Na6MgGeBiAs3 (space group P21, No. 4) was studied in ML-r2SCANh, where its ε(0) equals 14.
Pd2SiAs (space group I-4, No. 82) was studied in ML-HSE06 hybrid DFT, where its formation energy per atom equals -0.4 eV atom⁻¹.
Within ML-r2SCAN+rVV10, CaBr2(010) on top of CuSe2(001) (remark: this method failed a lab check) is found to have an ideal work of separation of 0.3 J m-2.
the Bi(0001)–Li-terminated γ-LiAlO2-structured LiAlO2(101) interface was studied in ML-r2SCAN+rVV10 (remark: this method failed a lab check), where its ideal work of separation equals 0.3 J m-2.
Sc2GeTe4 (space group Fd-3m, No. 227) was studied in ML-r2SCAN+rVV10, where its hole effective mass m_p* equals 0.4 m_e.
Co3Si (cobalt silicide) (space group I4/mmm, No. 139) was studied in ML-r2SCAN meta-GGA, where its formation energy per atom equals -0.2 eV atom⁻¹.
AgAu4Zn2Si (silver gold zinc silicide) (space group R-3m, No. 166) was studied in ML-r2SCAN, quasi-harmonic to first order, where its mean linear thermal expansion coefficient at 300 K from r2SCAN equals 21 10⁻⁶/K.
a film of PtTe on InGaP2(110) was studied in ML-r2SCAN with HSE06 band edges (remark: this method failed a lab check), where its n-SBH equals 1.0 eV.
Within ML-HSE06 hybrid DFT, Zn4Sr4In2S5 (zinc strontium indium sulfide) (space group R-3m, No. 166) is found to have an estimated E_gap of 0.1 eV.
the junction between Ge and Si0.6875Ge0.28125Sn0.03125, (001) orientation, at the in-plane lattice constant of Si0.75Ge0.25 was studied in ML-HSE06 + SOC (remark: this method failed a lab check), where its conduction band offset (Si0.6875Ge0.28125Sn0.03125 relative to Ge) equals -0.3 eV.
Lu6Sb4Te2S13 (space group Pnnm, No. 58) was studied in ML-r2SCAN meta-GGA, where its clamped-ion dielectric permittivity ε(∞) equals 9.
BaAgBr3 (barium silver bromide) (space group C2/m, No. 12) was studied in ML-r2SCAN+rVV10, where its electron effective mass m* equals 0.4 m_e.
MgCd2ZnTe4 (magnesium cadmium zinc telluride) (space group I-4, No. 82) was studied in ML-r2SCAN+rVV10, where its estimated E_gap equals 1.7 eV.
the junction between AgNbO3 and CaZrO3, (001) orientation, at the in-plane lattice constant of La0.5Bi0.5Ga0.75In0.25O3 was studied in an ML model of a dielectric-dependent hybrid + SOC (remark: this method failed a lab check), where its valence band offset (AgNbO3 relative to CaZrO3) equals 1.3 eV.
amorphous Si50Sr31Al19 oxide was studied in ML-r2SCAN meta-GGA (remark: a learned potential made the glass), where its formation energy E_f equals -3.1 eV atom⁻¹.
A neutral vacant Cd site (Va_Cd) in ordered CdTe0.8Se0.2 (space group R3m, No. 160) (Cd-rich conditions) was studied in ML-r2SCAN+rVV10, where its formation energy E_f equals 2.6 eV.